Machine-learning estimates, not calculations

Calculations on P-62m SrAs(10-10) on Pm-3m CsBr(110) with ML-r2SCAN+rVV10 yield a separation work of 0.5 J/m².
With ML-r2SCAN+rVV10, we obtain for cubic ThSe(100) on tetragonal SnF4(001) (remark: this method failed a lab check: work of separation) a separation work of 4.45 J/m².
With ML-r2SCAN+rVV10, we obtain for cubic HfO2(111) on orthorhombic KAuO2(011) a separation work of 0.9 J/m².
With ML-r2SCAN+rVV10, we obtain for tetragonal YB4(100) on tetragonal NbGa3(101) a separation work of 2.41 J/m².
With ML-r2SCAN+rVV10, we obtain for tetragonal Pd4Se(001) on orthorhombic Ge2ON2(110) (remark: this method failed a lab check: work of separation) a separation work of 2.22 J/m².
Calculations on Pm-3m HoMg(100) on Pm-3m SrHg(110) with ML-r2SCAN+rVV10 yield a separation work of 1.63 J/m².
Calculations on cubic ScSe(100) on cubic Ca(111) with ML-r2SCAN+rVV10 yield a separation work of 0.99 J/m².
With ML-r2SCAN+rVV10, we obtain for orthorhombic ZrPtGe(001) on cubic HfN(100) a separation work of 2.71 J/m².